Estimated by a model fitted to DFT

{"formula": "monoclinic HfO2", "case": "interstitial N atom next to Sc substituting for Hf", "xc": "ML-predicted HSE06", "remark": "shallow levels aren't counted", "transition level for -2/-4 relative to the VBM [eV]": 3.94}